Crystal; Space group; System; Functional; Result
As46Ge34Sb10Si10 glass; -; -; an ML model of a learned potential; density 4.8 g/cm³
LiTlPuCl6(0001) slab; #163; from the bulk band edges; ML-r2SCAN+U; ionization energy 6.6 eV